Approximate values from a learned model for materials that may not exist.

Calculations on Ag4Al4Mg2Hf (Fm-3m, No. 225) with ML-r²SCAN yield an Im ε_inter at ħω = 5 eV of 4.14.
Calculations on a cubic KI(100)/orthorhombic GeSe(100) stack with ML-r2SCAN+rVV10 yield an interface dipole (ID) of -0.31 eV.
Calculations on Hf12KAs3 (Pmmm) with ML-r²SCAN yield an Im ε_inter at ħω = 1.5 eV of 26.2.
With ML-r²SCAN, we obtain for Zr8C2As (C2/m, No. 12) (remark: probably metallic, and in good metals electrons carry most of the heat) a minimum lattice thermal conductivity of 0.87 W/m-K.
Calculations on Ca4GeP (P4/mmm, No. 123) with ML-r²SCAN yield a C11 of 79 GPa.
Calculations on IrPtMnW (Pmmm, No. 47) with ML-r²SCAN yield a θ_Debye of 394 K.
With ML-r²SCAN, we obtain for Mo2Ni3 (C2/m) an Im ε_inter at ħω = 0.75 eV of 72.
With ML-r²SCAN, we obtain for Ca5Mo (P-62m, No. 189) a C44 of 14.0 GPa.
With ML-r²SCAN, we obtain for FeTiC (P-62m, No. 189) a ρ × λ (best axis) of 10.8 ×10⁻¹⁶ Ω m².
Calculations on the (041) surface of Sn20Ge2As3S10 (Cmcm) with ML-r²SCAN yield a direction-averaged surface stress (tensile positive) of 0.26 N/m.
Calculations on Ni12Y2P7 (P-6, No. 174) with ML-r²SCAN yield a C12 of 136 GPa.
With ML-r2SCAN shifted to the HSE06 gap, we obtain for ThCuKSeS2 (Cmcm, No. 63) an estimated excess of the optical onset over the energy gap of 0.430 eV.
Calculations on N3Co (P4/mmm, No. 123) with ML-r²SCAN yield an ωp,min of 2.59 eV.
Calculations on SnGaPd4 (Pnma, No. 62) with ML-r²SCAN yield a ħω_p (max) of 5.44 eV.
Calculations on Bi2LaO4I (P4/mmm, No. 123) with ML-r²SCAN yield an effective mass of electrons in the (001) plane of 0.192 mₑ.
With ML-r²SCAN, we obtain for FeScSi14 (Imma, No. 74) a ħω_p (max) of 2.50 eV.